Estimates, from a fitted model

Columns: ML-estimated stiffness coefficient C44 [GPa]; ML-estimated enthalpy of formation from the elements [eV/at.]; ML-estimated tensile modulus [GPa]
Sm0.9Y0.1 = 22.8 -0.06 49.4
Rb0.05K1.95TeCl6 = 8.7 -1.39 19.3
Gd2FeB4Co2 = 86 -0.50 218
tetragonal Ni2B2CO (I4/mmm, No. 139) = 84 -0.66 244
HoMgV = 33.4 0.01 72
Cs2LaAgCl6 = 6.4 -2.19 24.5
Hg0.4Na0.6I = 5.5 -0.96 16.9
NaYI3Br4Cl3 = 4.74 -1.12 13.6
IrNbCr = 99 -0.30 282
GdCo = 29.4 -0.17 80
TmAl12 = 44.3 -0.16 110
Li7Zn2Cl11 = 17.4 -1.93 37.0
Na2NbBr2Cl5 = 7.0 -1.61 17.2
AgRhSe2 = 14.9 -0.35 60
Cs2Na3Er3Cl14 = 9.0 -2.47 25.3
Ta0.95W0.05 = 83 -0.01 197